# ML estimates for known or invented materials (not first-principles results)

Formula, Space group, Method, Remark, Result
ML tin disulfide/yttrium(0001), -, ML-r2SCAN+rVV10 with HSE06 band edges, this method failed a lab check, n-type Schottky barrier 0.74 eV
H25C24I2N5, C2221, ML-r2SCAN+rVV10, -, ΔE_f 0.00 eV per atom
Ca2NbBi4HO12, P-1, ML-r2SCAN+D4, -, bulk modulus 75 GPa
glassy Zn0.57Si0.25Ge0.09W0.09O1.52, -, ML-r2SCAN with HSE06's shift, a learned potential made the glass; this method failed a lab check, estimated Tauc gap 4.06 eV